Estimated by a model fitted to DFT

Compound & Symmetry & Case & Method & Remark & Result \\
\hline
ceria (CeO2) & Fm-3m & interstitial Cr next to interstitial Mn & ML-HSE06 hybrid DFT & shallow levels aren't counted & acceptor ionization energy (0/-1) 3.33 eV \\
alpha-Al2O3 & R-3c & K on Al's site next to Ti on Al's site & ML-HSE06 hybrid DFT & shallow levels aren't counted & (-1/-2) CTL above the VBM 5.24 eV \\
C & Fd-3m & I migration by the vacancy mechanism, diamond-cubic, on C's site, paired with a vacancy of C, charge 0 & ML-HSE06 hybrid DFT & - & migration barrier 10.12 eV \\
monoclinic HfO$_2$ & P2$_1$/c, monoclinic & Li–H defect pair (Li$_\text{Hf}$–H$_\text{i}$) & ML-predicted HSE06 hybrid DFT & - & pairing energy for Fermi level at the host's own trapped hole's level (energy cost of separating the pair) 0.14 eV \\
monoclinic ZrO2 & P21/c & Mg on Zr's site next to Nb on Zr's site & estimated HSE06 hybrid DFT & - & pairing energy for Mg$_\text{Zr}^{×}$ + Nb$_\text{Zr}^{•}$ → (Mg$_\text{Zr}$–Nb$_\text{Zr}$)$^{•}$ (energy cost of separating the pair) 0.18 eV \\
α-quartz SiO$_2$ & P3$_2$21, trigonal & Al–As defect pair (Al$_\text{Si}$–As$_\text{O}$) & surrogate HSE06 hybrid DFT & - & pairing energy for Al$_\text{Si}$′ + As$_\text{O}^{×}$ → (Al$_\text{Si}$–As$_\text{O}$)′ (energy cost of separating the pair) 0.22 eV \\
wurtzite ZnO & - & Al–C defect pair (Al$_\text{Zn}$–C$_\text{O}$) & ML-HSE06 hybrid DFT & - & pairing energy for Al$_\text{Zn}^{•}$ + C$_\text{O}^{••}$ → (Al$_\text{Zn}$–C$_\text{O}$)$^{•••}$ (energy cost of separating the pair) -1.17 eV \\
cubic In$_2$O$_3$ & - & Ca–Cu defect pair (Ca$_\text{In}$–Cu$_\text{i}$) & estimated HSE06 hybrid DFT & shallow levels aren't counted & (+1/0) CTL above the VBM 1.95 eV \\
SiC & P6$_3$mc, hexagonal & Ba$_\text{i}$ diffusion, 4H, q=+2 & ML-predicted r2SCAN meta-GGA & - & migration barrier 2.34 eV \\
wurtzite GaN & P63mc & Mn on Ga's site next to interstitial Na & ML-HSE06 hybrid DFT & - & pairing energy for Mn$_\text{Ga}^{×}$ + Na$_\text{i}^{•}$ → (Mn$_\text{Ga}$–Na$_\text{i}$)$^{•}$ (energy cost of separating the pair) 0.21 eV \\
InGaZnO$_4$ & P2/m, monoclinic & Ge–Nb defect pair (Ge$_\text{Zn}$–Nb$_\text{Ga}$), an ordered alloy & ML-estimated HSE06 hybrid DFT & shallow levels aren't counted & (+4/+2) CTL above the VBM 2.81 eV \\
ordered Hf$_{0.5}$Zr$_{0.5}$O$_2$ & Pc, monoclinic & Fe–O defect pair (Fe$_\text{Hf}$–O$_\text{i}$), an ordered alloy & estimated HSE06 hybrid DFT & - & pairing energy for neutral pair from neutral constituents (energy cost of separating the pair) 0.56 eV \\
rutile SnO$_2$ & - & Si–H defect pair (Si$_\text{O}$–H$_\text{i}$) & ML-predicted HSE06 hybrid DFT & - & pairing energy for Si$_\text{O}^{••}$ + H$_\text{i}^{•}$ → (Si$_\text{O}$–H$_\text{i}$)$^{•••}$ (energy cost of separating the pair) -0.09 eV \\
β-Ga$_2$O$_3$ & C2/m, monoclinic & Li–K defect pair (Li$_\text{Ga}$–K$_\text{i}$) & estimated HSE06 hybrid DFT & - & pairing energy for neutral pair from neutral constituents (energy cost of separating the pair) 4.01 eV \\
zinc-blende SiGe & F-43m & S on Ge's site next to interstitial Li, an ordered alloy & estimated HSE06 hybrid DFT & shallow levels aren't counted & (+2/+1) CTL above the VBM 0.08 eV \\
h-BN & P6$_3$/mmc, hexagonal & N–Fe defect pair (N$_\text{B}$–Fe$_\text{i}$) & ML-HSE06 hybrid DFT & - & pairing energy for N$_\text{B}^{•}$ + Fe$_\text{i}^{•}$ → (N$_\text{B}$–Fe$_\text{i}$)$^{••}$ (energy cost of separating the pair) 0.27 eV \\
zinc blende BAs & - & Na–Co defect pair (Na$_\text{B}$–Co$_\text{i}$) & ML-predicted HSE06 hybrid DFT & shallow levels aren't counted & acceptor ionization energy (0/-1) 0.63 eV \\
ZnS & F$\bar{4}$3m, cubic & Ga$_\text{i}$ diffusion, zinc-blende, q=+3 & estimated r2SCAN meta-GGA & - & migration barrier 1.42 eV \\
cubic Sc$_2$O$_3$ & Ia$\bar{3}$, cubic & S–Li defect pair (S$_\text{O}$–Li$_\text{i}$) & ML-HSE06 hybrid DFT & - & pairing energy for neutral pair from neutral constituents (energy cost of separating the pair) 0.32 eV \\
wurtzite AlN & P6$_3$mc, hexagonal & Br–Zn defect pair (Br$_\text{N}$–Zn$_\text{Al}$) & estimated HSE06 hybrid DFT & - & pairing energy for Br$_\text{N}^{••}$ + Zn$_\text{Al}$′ → (Br$_\text{N}$–Zn$_\text{Al}$)$^{•}$ (energy cost of separating the pair) 1.73 eV \\
tetragonal SrTiO3 & I4/mcm & Fe on Ti's site next to Fe on Ti's site & ML-predicted HSE06 hybrid DFT & - & pairing energy for neutral pair from neutral constituents (energy cost of separating the pair) 0.24 eV \\